Estimates for ideal, clean interfaces

At the surrogate r2SCAN+rVV10 level, cubic ThN(100) on B2 TiTc(110) shows an interfacial work of separation of 2.56 J m⁻².
According to surrogate r2SCAN+rVV10, P63/m Ti3Se4(10-10) on Im-3m Mo(100) has an interfacial work of separation of 2.44 J m⁻².
At the surrogate r2SCAN+rVV10 level, Im-3m K(110) on Pm-3m HoRh(110) shows an interfacial work of separation of 0.82 J m⁻².
According to surrogate r2SCAN+rVV10, tetragonal Pd₄Se(100) on hexagonal PbI₂(0001) (remark: this method failed a lab check: work of separation) has an interfacial work of separation of 0.91 J m⁻².
At the surrogate r2SCAN+rVV10 level, tetragonal MnPd(110) on fcc Cu(110) shows an interfacial work of separation of 2.9 J m⁻².
According to surrogate r2SCAN+rVV10, B2 TiRe(111) on orthorhombic LaOS(110) (remark: this method failed a lab check: work of separation) has an interfacial work of separation of 2.8 J m⁻².
At the surrogate r2SCAN+rVV10 level, cubic InP(110) on tetragonal Ba₂CaWO₆(112) shows an interfacial work of separation of 0.89 J m⁻².
At the surrogate r2SCAN+rVV10 level, cubic MgPd(100) on rhombohedral GeSb₂Te₄(0001) (remark: this method failed a lab check: work of separation) shows an interfacial work of separation of 1.34 J m⁻².
At the surrogate r2SCAN+rVV10 level, fcc Rh(100) on tetragonal Mo₂B(001) shows an interfacial work of separation of 6.2 J m⁻².
At the surrogate r2SCAN+rVV10 level, monoclinic Nb₂Se(001) on L10 NbIr(101) shows an interfacial work of separation of 2.12 J m⁻².
At the surrogate r2SCAN+rVV10 level, marcasite-type CuSe₂(010) on rhombohedral PdCoO₂(0001) shows an interfacial work of separation of 2.59 J m⁻².
At the surrogate r2SCAN+rVV10 level, hexagonal Cd(0001) on CsCl-type YbIn(111) shows an interfacial work of separation of 1.51 J m⁻².
According to surrogate r2SCAN+rVV10, hexagonal Zr₅Si₃(0001) on cubic MgAg(111) has an interfacial work of separation of 3.01 J m⁻².
According to surrogate r2SCAN+rVV10, tetragonal WSi₂(110) on orthorhombic TiGe₂(010) has an interfacial work of separation of 2.65 J m⁻².
According to surrogate r2SCAN+rVV10, P63/mmc Sr(10-11) on I41/amd YSi2(001) has an interfacial work of separation of 1.77 J m⁻².
According to surrogate r2SCAN+rVV10, Pt(001)/ScN(001) (rock salt type) (remark: this method failed its lab check) has an interfacial work of separation of 2.2 J m⁻².
According to surrogate r2SCAN+rVV10, Fm-3m Rb2TeCl6(111) on R-3m BaTiF6(11-20) has an interfacial work of separation of 0.3 J m⁻².
At the surrogate r2SCAN+rVV10 level, orthorhombic Ca₂SiO₄(010) on trigonal GeO₂(10-10) shows an interfacial work of separation of 2.58 J m⁻².
According to surrogate r2SCAN+rVV10, bcc Nb(100) on CsCl-type NdZn(100) has an interfacial work of separation of 3.01 J m⁻².
At the surrogate r2SCAN+rVV10 level, I4/mcm W2B(101) on Pnma Ru2Si(100) shows an interfacial work of separation of 6.12 J m⁻².
According to surrogate r2SCAN+rVV10, Pm-3m YAg(100) on P-6m2 WC(11-20) has an interfacial work of separation of 3.81 J m⁻².
At the surrogate r2SCAN+rVV10 level, cubic NiAl(110) on kesterite Cu₂ZnGeTe₄(001) (remark: this method failed a lab check: work of separation) shows an interfacial work of separation of 1.51 J m⁻².
According to surrogate r2SCAN+rVV10, cubic AcH₂(111) on hexagonal Dy(10-11) has an interfacial work of separation of 1.47 J m⁻².
At the surrogate r2SCAN+rVV10 level, Ca(111)/C-ended W₂C(110) (ζ-Fe2N type) (remark: this method has passed no lab check, and failed one on pairs that react) shows an interfacial work of separation of 2.73 J m⁻².
According to surrogate r2SCAN+rVV10, P63/mmc La(0001) on F-43m HoNiSb(110) (remark: this method failed a lab check: work of separation) has an interfacial work of separation of 2.17 J m⁻².
At the surrogate r2SCAN+rVV10 level, δ-Ni₂Si(101) on orthorhombic Sr₂Sn(001) (remark: this method failed a lab check: work of separation) shows an interfacial work of separation of 1.95 J m⁻².
According to surrogate r2SCAN+rVV10, orthorhombic FeSe₂(010) on rhombohedral CuInO₂(01-12) has an interfacial work of separation of 0.56 J m⁻².
According to surrogate r2SCAN+rVV10, hexagonal Sr(10-11) on cubic Mg₃NF₃(100) (remark: this method failed a lab check: work of separation) has an interfacial work of separation of 0.56 J m⁻².
According to surrogate r2SCAN+rVV10, orthorhombic V₆Si₅(011) on fcc Pd(110) has an interfacial work of separation of 4.54 J m⁻².
According to surrogate r2SCAN+rVV10, cubic NaCl(110) on cubic Cu₃TaSe₄(110) has an interfacial work of separation of 0.58 J m⁻².
According to surrogate r2SCAN+rVV10, cubic Ge(111) on rhombohedral La₄Ti₃O₁₂(01-12) has an interfacial work of separation of 1.07 J m⁻².
According to surrogate r2SCAN+rVV10, hexagonal Zr(0001) on cubic InP(111)B (remark: this method failed a lab check: work of separation) has an interfacial work of separation of 3.3 J m⁻².